Machine-learning estimates for possibly hypothetical materials:

compound  space group  case  method  remark  result
CaSr$_3$Nb$_4$O$_{12}$  P4/mmm  -  ML-DFT-r2SCAN  -  formation energy per atom -3.09 eV atom⁻¹
Ta(110) on LaAlO3(10−14) (rhombohedral perovskite structure)  -  -  ML-r2SCAN+rVV10 with HSE06 band edges  -  barrier height Φ$_{Bn}$ 1.11 eV
Bi$_3$In$_5$Te$_{12}$  P-1  -  ML-DFT-HSE06  without LO-TO splitting  highest optical phonon frequency at Γ 184 cm-1
GdPdGe  Pmmn  -  ML-DFT-r2SCAN  -  predicted band gap E$_g$ 0.00 eV
Nb$_{0.9}$Mg$_{0.1}$O$_{2.35}$/1L WSe$_2$  -  -  ML-r2SCAN with hybrid band edges  a learned potential made the glass; this method failed a lab check  conduction band offset (CBO, Nb$_{0.9}$Mg$_{0.1}$O$_{2.35}$ minus WSe$_2$) -0.36 eV
Ba$_3$InN  Amm2  (011) slab  ML-DFT-r2SCAN  -  surface energy σ 0.34 J/m^2
Y$_{20}$Ta$_{16}$Se$_3$N  I4  -  ML-DFT-r2SCAN  -  B$_0$ 80 GPa
LuCo(CO$_3$)$_2$  P-1  -  ML-r2SCAN+U  -  B$_0$ 130 GPa
K$_2$ZrCu$_2$Sb$_2$Te$_3$Se  Cmmm  -  ML-r2SCAN+rVV10  -  formation energy per atom -0.73 eV atom⁻¹
amorphous SiO$_2$/HfO$_2$ with a mixed-oxide dipole layer (75% V, 25% Na)  -  -  ML-DFT-r2SCAN  a learned potential made the glass; this method failed a lab check; the HfO2 is largely crystalline  threshold voltage shift -0.726 V
amorphous Si$_{0.77}$B$_{0.18}$Al$_{0.05}$O$_{0.563}$N$_{0.881}$  -  -  ML-r2SCAN with HSE06's shift  a learned potential made the glass; this method failed a lab check  predicted Tauc gap 4.87 eV
Ba5MgTe6  C2/m  S on Ba's site, in the growth that favours it most  ML-r2SCAN+rVV10 with HSE06 band edges  further charges may be stable  ΔH$_f$ (E$_F$ = E$_{VBM}$ + E$_g$/2) 1.84 eV
CuZn$_2$AlS$_4$  I-42m  substitutional Li impurity at the Zn site  ML-DD-RSH-CAM  further charges may be stable  transition level ε(0/-1) measured from the VBM 1.14 eV
K$_4$Pb$_3$F$_{10}$  I4/mmm  -  ML-r2SCAN+U  -  predicted band gap E$_g$ 3.58 eV
TcCl$_4$  Pbca  absolute temperature 300 K  ML-r2SCAN+rVV10  -  isotopically pure lattice thermal conductivity 1.08 W/(m·K)
Cd3TeO5  Immm  -  ML-DFT-HSE06  -  formation energy per atom -0.97 eV atom⁻¹